{"formula": "BaSeRuP₂", "sg": "I4̄m2", "xc": "ML-r2SCAN meta-GGA", "imaginary part of the interband dielectric function at 0.5 eV": 15.6}
{"formula": "Zr₄Mn₃Sn₅Pd₁₂Ru₂", "sg": "I4/mmm", "xc": "ML-r2SCAN meta-GGA", "imaginary part of the interband dielectric function at 0.5 eV": 48}
{"formula": "Ca5MgN6", "sg": "Immm", "xc": "ML-r2SCAN meta-GGA", "imaginary part of the interband dielectric function at 0.5 eV": 19.1}
{"formula": "Zn₃AlGe", "sg": "Pmmn", "xc": "ML-r2SCAN meta-GGA", "imaginary part of the interband dielectric function at 0.5 eV": 95}
{"formula": "ScNb₄Si₃", "sg": "I4/mmm", "xc": "ML-r2SCAN meta-GGA", "imaginary part of the interband dielectric function at 0.5 eV": 62}
{"formula": "Au₃AlSn₂", "sg": "Pm", "xc": "ML-r2SCAN meta-GGA", "imaginary part of the interband dielectric function at 0.5 eV": 102}
{"formula": "YIn₂Al", "sg": "P4/mmm", "xc": "ML-r2SCAN meta-GGA", "imaginary part of the interband dielectric function at 0.5 eV": 20.3}
{"formula": "Sr₂Mg", "sg": "I4/mmm", "xc": "ML-r2SCAN meta-GGA", "imaginary part of the interband dielectric function at 0.5 eV": 49}
{"formula": "SrCoAl₂Ga₂", "sg": "Pmma", "xc": "ML-r2SCAN meta-GGA", "imaginary part of the interband dielectric function at 0.5 eV": 22.2}
{"formula": "IrGa₅", "sg": "I4/mcm", "xc": "ML-r2SCAN meta-GGA", "imaginary part of the interband dielectric function at 0.5 eV": 40.3}
{"formula": "TiGa2", "sg": "Cmmm", "xc": "ML-r2SCAN meta-GGA", "imaginary part of the interband dielectric function at 0.5 eV": 45.4}
{"formula": "La3ZrPt8", "sg": "P3", "xc": "ML-r2SCAN meta-GGA", "imaginary part of the interband dielectric function at 0.5 eV": 58}
{"formula": "TiPd4In3", "sg": "I4/mmm", "xc": "ML-r2SCAN meta-GGA", "imaginary part of the interband dielectric function at 0.5 eV": 53}
{"formula": "La4GeTeS2", "sg": "P2/m", "xc": "ML-r2SCAN+rVV10", "imaginary part of the interband dielectric function at 0.5 eV": 19.3}
{"formula": "MgScRh2", "sg": "P4/mmm", "xc": "ML-r2SCAN meta-GGA", "imaginary part of the interband dielectric function at 0.5 eV": 38.3}
{"formula": "Hf₅Ru₄Ag", "sg": "P4/mmm", "xc": "ML-r2SCAN meta-GGA", "imaginary part of the interband dielectric function at 0.5 eV": 45.3}